compound & symmetry & case & theory & ionization energy [eV] \\
\hline
Cu7In2O10 & P-1 & (001) surface & ML-r2SCAN+U+rVV10 & 5.52 \\
(100) copper silver selenide surface & Cmcm, No. 63 & - & ML-r2SCAN meta-GGA & 4.85 \\
Al6SiSe3O20 & Cmmm & (100) surface & ML-r2SCAN meta-GGA & 7.67 \\
KLiU2S5 (potassium lithium uranium sulfide) & I4/mcm, No. 140 & (211) facet & ML-r2SCAN+D4 & 4.49 \\
(103) ZnB2S4 surface & I-4, No. 82 & - & ML-r2SCAN meta-GGA & 6.20 \\
(21-30) ordered Si1.5Sn1.5N4 surface & P6_3, No. 173 & - & ML-r2SCAN meta-GGA & 5.30 \\
Nb3O6(AsO4) & P-4m2, No. 115 & (001) facet & ML-r2SCAN+rVV10 & 8.42 \\
(001) titanium dioxide surface & P4_2/mnm, No. 136 & - & ML-r2SCAN meta-GGA & 7.29 \\